Output of a DFT surrogate for materials that may not exist (not calculations)

1. CoSb2O6 in P42/mnm, Co and Sb on each other's sites, charge: 0: ML-r²SCAN+U antisite pair formation energy (nearby sites) 2.4 eV
2. monoclinic CeK₃Br₇ in Cm: ML-r²SCAN predicted electronic band gap 1.4 eV